At the ML-HSE06 with spin-orbit coupling level, GaAl5Sb2P4 (space group P-4m2) shows a predicted E_gap of 1.08 eV.

At the ML-r2SCAN+rVV10 level, monoclinic GdI₂Br (space group C2/m) shows a bulk elastic modulus of 11.3 GPa.

According to ML-DFT-r2SCAN, ZnGa2SiN4 (space group Pmn21) has a conduction-band effective mass of 0.258 m0.

At the ML-r2SCAN+rVV10 level, Ag(001) on TiN(001) (rock salt structure) (remark: this method failed a lab check) shows a W_sep of 1.36 J/m^2.